Surrogate-model predictions

compound	symmetry	system	theory	binding energy of the neutral pair [eV]
4H-SiC	P63mc	Se-on-C substitution immediately neighbouring the N_C substitutional defect	ML-HSE06	0.42